ML estimates for possibly hypothetical materials:

Within ML-r2SCAN meta-GGA, amorphous Cu45Al39Ta10Zr6 alloy (remark: a learned potential made the glass) is found to have a formation energy of -0.14 eV per atom. Within ML-r2SCAN+rVV10, a-C84H16 (at.%, 2.171 g/cc) (remark: a learned potential made the glass) is found to have a formation energy of 0.43 eV per atom. Within ML-r2SCAN+rVV10, a-Si66B8C12N14 (at.%, 2.131 g/cc) (remark: a learned potential made the glass) is found to have a formation energy of 0.09 eV per atom. Within ML-r2SCAN meta-GGA, amorphous Co41Zr31Mo28 alloy (remark: a learned potential made the glass) is found to have a formation energy of 0.07 eV per atom. Within ML-r2SCAN+rVV10, a-(La2O3)0.382(ZrO2)0.529(Al2O3)0.088 (remark: a learned potential made the glass) is found to have a formation energy of -3.67 eV per atom. a-Al0.49Si0.42Sc0.09O0.768N0.628 was studied in ML-r2SCAN+rVV10 (remark: a learned potential made the glass), where its formation energy equals -2.26 eV per atom. Within ML-r2SCAN+rVV10, a-Sb17P51Te32 (remark: a learned potential made the glass) is found to have a formation energy of 0.12 eV per atom. Within ML-r2SCAN+rVV10, amorphous C49Al19H19N13 at 2.757 g/cm³ (remark: a learned potential made the glass) is found to have a formation energy of -0.04 eV per atom. Within ML-r2SCAN+rVV10, a-(ZrO2)0.787(SiO2)0.149(Al2O3)0.064 (remark: a learned potential made the glass) is found to have a formation energy of -3.51 eV per atom. melt-quenched amorphous B0.51Si0.49O1.06N0.46 was studied in ML-r2SCAN+rVV10 (remark: a learned potential made the glass), where its formation energy equals -2.14 eV per atom. a-In13Si36Te9S42 was studied in ML-r2SCAN+rVV10 (remark: a learned potential made the glass), where its formation energy equals -0.36 eV per atom. amorphous Al79Au21 oxide was studied in ML-r2SCAN+rVV10 (remark: a learned potential made the glass), where its formation energy equals -2.81 eV per atom. amorphous Ni50Ti45Si5 was studied in ML-r2SCAN meta-GGA (remark: a learned potential made the glass), where its formation energy equals -0.34 eV per atom. Within ML-r2SCAN+rVV10, a-Ge42Te18Se40 (remark: a learned potential made the glass) is found to have a formation energy of -0.09 eV per atom. Within ML-r2SCAN+rVV10, amorphous Si61Zr26Ir13 oxide (remark: a learned potential made the glass) is found to have a formation energy of -2.98 eV per atom. Within ML-r2SCAN+rVV10, a-La0.94Nb0.06O1.337N0.149 (remark: a learned potential made the glass) is found to have a formation energy of -3.39 eV per atom. Within ML-r2SCAN+rVV10, a-(ZrO2)0.6(HfO2)0.21(SiO2)0.19 (remark: a learned potential made the glass) is found to have a formation energy of -3.53 eV per atom. a-(Al2O3)0.764(GeO2)0.182(In2O3)0.055 was studied in ML-r2SCAN+rVV10 (remark: a learned potential made the glass), where its formation energy equals -2.95 eV per atom. Within ML-r2SCAN+rVV10, a-(SiO2)0.76(HfO2)0.24 (remark: a learned potential made the glass) is found to have a formation energy of -3.11 eV per atom. a-As30P20S50 (at.%) was studied in ML-r2SCAN+rVV10 (remark: a learned potential made the glass), where its formation energy equals -0.07 eV per atom. amorphous Hf51Zr37Si12 oxide was studied in ML-r2SCAN+rVV10 (remark: a learned potential made the glass), where its formation energy equals -3.61 eV per atom. Within ML-r2SCAN+rVV10, a-(Bi2O3)0.342(GeO2)0.403(HfO2)0.255 (remark: a learned potential made the glass) is found to have a formation energy of -1.96 eV per atom. a-La0.71B0.18Si0.11O0.73N0.55 was studied in ML-r2SCAN+rVV10 (remark: a learned potential made the glass), where its formation energy equals -2.60 eV per atom. Within ML-r2SCAN+rVV10, amorphous La96Si4 oxide (remark: a learned potential made the glass) is found to have a formation energy of -3.64 eV per atom.